Values estimated by a neural network for possibly hypothetical materials (not simulated directly)

Gd2PdTiO7 (Imma, orthorhombic), neutral O vacancy defect, oxygen-rich environment by ML-DFT-r2SCAN => defect formation enthalpy ΔHf 2.0 eV
MnGeTeO6 (P42nm, tetragonal), neutral Ge vacancy defect, germanium-rich environment by ML-r²SCAN+U => defect formation enthalpy ΔHf 6.9 eV
Ti2Te6As6O37 (C2/c, monoclinic), neutral O vacancy defect, oxygen-rich environment by ML-r²SCANh => defect formation enthalpy ΔHf 1.7 eV
Ta4NbN4O3 (P-4m2, tetragonal), neutral O vacancy defect, oxygen-rich environment by ML-DFT-r2SCAN => defect formation enthalpy ΔHf 4.9 eV
SrNiP2O7 (P21/c, monoclinic), neutral O vacancy defect, oxygen-rich environment by ML-r²SCAN+U => defect formation enthalpy ΔHf 4.6 eV
Zr6Al4S5 (C2/c), neutral Zr vacancy, Zr-rich by ML-r²SCAN+rVV10 => defect formation enthalpy ΔHf 2.1 eV
AgGaGeS4 (I-4, tetragonal), neutral S vacancy defect, sulfur-rich environment by ML-DFT-r2SCAN => defect formation enthalpy ΔHf 2.0 eV
C7H15NaO7Te (P21, monoclinic), neutral H vacancy defect, hydrogen-rich environment by ML-DFT-r2SCAN => defect formation enthalpy ΔHf 1.5 eV